Within ML-DFT (r2SCAN), IrPdAu₄ intermetallic (P4/mmm) is found to have a resistivity times mean free path along worst axis of 15.2 ×10⁻¹⁶ Ω m².
Within ML-DFT (r2SCAN), Cu₇Ni₃Au₄ intermetallic (Cmc2₁) is found to have a lowest plasma frequency of 4.56 eV.
Within ML-r2SCAN+U, calcium vanadium oxide (CaVO₄) (C2/m) (at 300 K) is found to have a median lifetime (heat carriers) of 2.31 ps.
AgMnS2 (C2/m) was studied in ML-DFT (r2SCAN), where its lowest plasma frequency equals 0.94 eV.